Estimates for ideal, clean interfaces

Compound, Functional, Remark, Result
film of orthorhombic Pt2Ge3(201) on body-centered cubic Li(110), estimated r2SCAN+rVV10, -, interface separation energy 2.3 J/m2
film of tetragonal FeNi(101) on trigonal Sc2C(10-10), estimated r2SCAN+rVV10, -, interface separation energy 2.5 J/m2
film of cubic PbSe(110) on orthorhombic Sc2S3(001), estimated r2SCAN+rVV10, -, interface separation energy 0.7 J/m2
film of hexagonal Mg(0001) on rhombohedral MnTiO3(01-12), estimated r2SCAN+rVV10, this method failed a lab check: work of separation, interface separation energy 1.2 J/m2
film of hexagonal HfB2(11-20) on A15 Nb3Te(100), estimated r2SCAN+rVV10, -, interface separation energy 4.7 J/m2
interface between Sc(0001) and Ta-terminated Ta2N(0001), estimated r2SCAN+rVV10, "this method has passed no lab check, and failed one on pairs that react", work of interfacial separation per unit area 3.9 J/m2
film of monoclinic TaSb2(10-1) on trigonal Ti6O(10-10), estimated r2SCAN+rVV10, -, interface separation energy 3 J/m2
film of cubic RuAl(110) on trirutile ZnSb2O6(100), estimated r2SCAN+rVV10, this method failed a lab check: work of separation, interface separation energy 2.7 J/m2
film of hexagonal TaSi2(0001) on trigonal GeO2(10-11), estimated r2SCAN+rVV10, this method failed a lab check: work of separation, interface separation energy 2.4 J/m2
interface between Au(001) and MoN(10−11), estimated r2SCAN+rVV10, "this method has passed no lab check, and failed one on pairs that react", work of interfacial separation per unit area 2.5 J/m2
film of NaCl-type NdS(100) on cubic AlP(110), estimated r2SCAN+rVV10, this method failed a lab check: work of separation, interface separation energy 0.9 J/m2
film of rhombohedral Y2C(10-14) on monoclinic TiO(201), estimated r2SCAN+rVV10, -, interface separation energy 2.1 J/m2